README: all listed values are machine-learned estimates of what the stated method would give and should not be cited as calculations or measurements. Some random noise has been added.

The ML-HSE06 hybrid DFT value of the binding energy for neutral pair from neutral constituents (positive if bound) for vanadium on Si's site next to interstitial B in diamond cubic Si (Fd-3m) is 2.6 eV.
The entry for a Cu–Pd defect pair (Cu_{i}–Pd_{i}) in diamond cubic Si (No. 227) records the ML-HSE06 hybrid DFT association energy (isolated defects minus complex) for neutral defects as 0.5 eV.
Next is the (Sr_Ge–Ti_Ge) defect complex in α-germanium, where ML-HSE06 hybrid DFT puts the association energy (neutral pair from neutral constituents, isolated defects minus complex) at about 2.28 eV.
Result for the Ru interstitial bound to a vacancy whose nearest neighbours include three N in diamond cubic silicon (Fd-3m), ML-HSE06 hybrid DFT level, sequential binding energy (energy with which the preformed neutral cluster holds one further neutral interstitial): 2.0 eV.
The value we adopt for the ML-HSE06 hybrid DFT incremental interstitial binding energy of a monovacancy with four Al substituted in its first shell in diamond-cubic Ge (Fd-3m) after capturing one Na atom in an interstitial position (remark: all defects neutral) is 1.0 eV.
System: the SeS3V complex in diamond cubic Si (Fd-3m) (remark: all defects neutral); functional: ML-HSE06 hybrid DFT; total cluster binding energy: 10.9 eV.
This section concerns a pair made of Co at an interstitial site and N at an interstitial site in diamond-cubic Ge, whose binding energy (positive if they attract) (between neutral defects) in ML-HSE06 hybrid DFT is 1.4 eV.
The ML-HSE06 hybrid DFT prediction for the neutral-interstitial binding energy of Hf at an interstitial site trapped by a vacancy decorated with two Ge on adjacent substitutional sites in Si is about 3.56 eV.
For one C atom in an interstitial position bound to a vacant site bordered by one Mg in substitutional positions in diamond-cubic germanium, the interstitial binding energy (relative to the existing neutral cluster and a distant neutral interstitial, positive if bound) expected from ML-HSE06 hybrid DFT is 3.9 eV.
Property: total cluster binding energy; system: the vacancy-dopant cluster InSnV in Si (silicon) (remark: all defects neutral); ML-HSE06 hybrid DFT value: 2.9 eV.
The ML-HSE06 hybrid DFT result for the binding energy of the added interstitial of the Cu interstitial trapped by a complex of one vacancy and three P on adjoining lattice sites in diamond cubic elemental silicon (Fd-3m) (remark: all defects neutral) is 3.8 eV.
This section concerns the defect in Si made by adding the Fe_i defect to the Mg3V complex, whose trapping energy (energy released when the neutral cluster binds one more neutral interstitial) in ML-HSE06 hybrid DFT is 2.6 eV.
Estimated overall binding energy for a single GeSnV defect in elemental silicon (remark: all defects neutral) (ML-HSE06 hybrid DFT): about 2.2 eV.
For La on Ge's site next to interstitial Au in diamond-cubic Ge (Fd-3m), the binding energy (positive if they attract) (between neutral defects) at the ML-HSE06 hybrid DFT level of theory is 2.00 eV.
The ML-HSE06 hybrid DFT binding energy (positive if they attract) (between neutral defects) for a Bi substitutional paired with a Te substitutional in Ge is about 0.71 eV.
We consider the dopant-decorated vacancy Zn2V in diamond-cubic Ge (Fd-3m) with interstitial Hf attached, for which the ML-HSE06 hybrid DFT capture energy (drop in energy on adding one neutral interstitial to the neutral cluster) is 2.5 eV.
